A fitted model's guesses for known or invented materials.

[ML-r2SCAN] PdTe2 on diamond(001): γ_int = 4.30 J/m²